Predictions of a model fitted to DFT for real and hypothetical materials (not simulated directly)

Calculations on NbNiIr₂ (P4/mmm) with ML-r²SCAN yield an unscreened plasma energy of the conduction electrons of 4.35 eV.
Calculations on Yb₃Co₅ (P-62m) with ML-r²SCAN yield an unscreened plasma energy of the conduction electrons of 2.35 eV.
Calculations on TiGa₂Pd₄Pt (Imm2) with ML-r²SCAN yield an unscreened plasma energy of the conduction electrons of 3.22 eV.
With ML-r²SCAN, we obtain for SrLaMgAl₄Ga₄ (P1) an unscreened plasma energy of the conduction electrons of 3.63 eV.
Calculations on LaPd4CuGa2 (R-3m) with ML-r²SCAN yield an unscreened plasma energy of the conduction electrons of 4.86 eV.
With ML-r²SCAN, we obtain for ErCr₁₀CoB₈ (P2₁2₁2) an unscreened plasma energy of the conduction electrons of 1.53 eV.
Calculations on Zn₄TiO₅ (P-6m2) with ML-r2SCAN+U yield an unscreened plasma energy of the conduction electrons of 1.85 eV.
Calculations on Sr3YBi2O9 (P-3m1) with ML-r²SCAN yield an unscreened plasma energy of the conduction electrons of 1.91 eV.
Calculations on Mg₄RuIrSi₂ (P-6m2) with ML-r²SCAN yield an unscreened plasma energy of the conduction electrons of 5.08 eV.
Calculations on ZrPd5 (Cmmm) with ML-r²SCAN yield an unscreened plasma energy of the conduction electrons of 4.28 eV.
Calculations on Zr₂MnIr (P4/mmm) with ML-r²SCAN yield an unscreened plasma energy of the conduction electrons of 4.19 eV.
With ML-r²SCAN, we obtain for Ca₂Cu₇Ga₁₂ (I4/mmm) an unscreened plasma energy of the conduction electrons of 5.08 eV.
With ML-r²SCAN, we obtain for BaCu₁₅ (P-6m2) an unscreened plasma energy of the conduction electrons of 4.89 eV.
With ML-r²SCAN, we obtain for Sb₂Te₂S (P2₁/m) an unscreened plasma energy of the conduction electrons of 1.61 eV.
With ML-r²SCAN, we obtain for Mg₅Rh₂Y (Pbam) an unscreened plasma energy of the conduction electrons of 3.91 eV.
With ML-r²SCAN, we obtain for Ni₂PtGa₃ (P4/mmm) an unscreened plasma energy of the conduction electrons of 6.89 eV.
With ML-r²SCAN, we obtain for Y3TaGe4Rh2Au (Immm) an unscreened plasma energy of the conduction electrons of 2.53 eV.
With ML-r²SCAN, we obtain for Zr₂MnZn₃ (R-3m) an unscreened plasma energy of the conduction electrons of 2.82 eV.
With ML-r²SCAN, we obtain for CaV2In2 (I4/mmm) an unscreened plasma energy of the conduction electrons of 2.89 eV.
With ML-r2SCAN+rVV10, we obtain for ScMnS (I4/mmm) an unscreened plasma energy of the conduction electrons of 2.93 eV.
With ML-r²SCAN, we obtain for Y3ScP4 (C2/m) an unscreened plasma energy of the conduction electrons of 1.85 eV.
With ML-r²SCAN, we obtain for Co₂RhIn (R3m) an unscreened plasma energy of the conduction electrons of 5.51 eV.
With ML-r²SCAN, we obtain for Th₃Ru₂Pt (P4/mmm) an unscreened plasma energy of the conduction electrons of 4.84 eV.
With ML-r²SCAN, we obtain for Y3AgAu5 (P63/mcm) an unscreened plasma energy of the conduction electrons of 4.06 eV.